These calculated values have been blurred a little, so none is exact

wurtzite GaN, nearest-neighbour configuration of the Ga vacancy and Fe on the Ga sublattice; approximate HSE06; neutral-state association energy -0.19 eV
monoclinic ZrO2, nearest-neighbor pair of a Si_Zr substitution and Hf in place of one Zr atom; approximate HSE06 (remark: some electrons of Hf_Zr–Si_Zr(-2) may be the host's own); thermodynamic -1/-2 level above the valence band 4.61 eV
cubic Sc2O3, F on O's site; approximate HSE06; E(0/-1) − E_VBM 5.26 eV
α-Al2O3, interstitial H beside a Ge_Al substitution; approximate HSE06; 0/-1 ionization level above the VBM 6.14 eV
zinc-blende InP, mobile interstitial Ru [+1], unpaired electrons: 3; approximate r2SCAN (remark: The search reached its limit of time before it had tried every likely hop, so a lower path is likelier than usual); migration barrier (in all three dimensions) 0.44 eV
zinc-blende SiGe (space group F-43m), substitutional P on the Ge site adjacent to F at an interstitial site, an ordered alloy; approximate HSE06 (remark: F_i can rearrange into a lower defect); binding energy in the neutral charge state 2.39 eV
tetragonal SrTiO3 (space group I4/mcm), complex of aluminum at a titanium site and magnesium substituting for titanium; approximate HSE06 (remark: sensitive to the host's soft mode; the perfect host can distort, which the reference lacks); binding energy for Al_Ti(-1) + Mg_Ti(-2) → Al_Ti–Mg_Ti(-3) -0.2 eV
molybdenite (MoS2) (space group P63/mmc), F on the S sublattice as a nearest neighbour of a single O atom replacing S; approximate HSE06; +1/0 level, VBM-referenced 0.27 eV